ML-r2SCAN+rVV10 with HSE06 band edges predicts that a Pnma YF₃ (111)/P-62m SrP (10-10) junction has a valence offset (film less substrate) of -6.90 eV. ML-DD-RSH-CAM gives Na on Ba's site in BaSnO3 in Pm-3m (remark: further charges may be stable) a transition level above valence band (0/-1) of 1.32 eV. ML-HSE06 + spin-orbit coupling predicts that In0.25Al0.75As/In0.6875Al0.3125P on AlP0.4375Sb0.5625(001) (remark: this method failed a lab check) has a hole barrier from the first layer into the second of 0.19 eV. ML-r2SCAN+U gives Ba₃NiNb₂O₉ in P-3m1, trigonal (300 K) an isotopically pure lattice thermal conductivity of 5.4 W/(m K). ML-r²SCAN gives Sr₂Pt₃O₈ in C2/m, monoclinic a bulk modulus of 124 GPa. ML-r2SCAN+rVV10 gives Cs2K2SnSe4 in Fmm2 a hole mass of 2.52 m_e. ML-r2SCAN+rVV10 with HSE06 band edges gives the Pt (111)/thortveitite-structured Y₂Si₂O₇ (110) interface an electron barrier of 3.32 eV. ML-r2SCAN+rVV10 with HSE06 band edges gives Cr(110) on YF3(001) (β-YF3 structure) an electron barrier of 3.56 eV.